Values estimated by a neural network (not first-principles results)

Q: What does ML-r2SCAN give for TiV2Cr (Fm-3m)?
A: The real part ε_1 of the complex permittivity for 633 nm light is 7.

Q: What does ML-r2SCAN give for AlInTeO₆ (P3̄1c)?
A: The speed of sound (longitudinal) is 7.2 km s⁻¹.

Task: estimate the ML-r2SCAN+rVV10 result for Bi₂IrSe₄Cl (C2/m).
Answer: CB1–CB2 separation 0.6 eV

Q: What does ML-r2SCAN+rVV10 give for Na₄Zr₂Sn₃Pb₃S₁₂ (R3̄m)?
A: The cell volume per atom is 24 Å³ per atom.

Task: estimate the ML-r2SCAN result for La₁₆Al₃Si₃₂Sn₈Pt₂₁ (P31m).
Answer: ħω of the lowest plasmon 15 eV

Q: What does ML-r2SCAN give for Zr₂NbFe (P4/mmm)?
A: The 450 nm reflectance is 55 %.

Q: What does ML-r2SCAN give for BiFeCoTa (P4̄m2)?
A: The net spin moment is 0.00 μB per atom.

Task: estimate the ML-r2SCAN+rVV10 shifted to the HSE06 gap result for HfHSeCl (R3m).
Answer: ideal PCE at 0.5 μm absorber thickness (direct transitions only) 3 %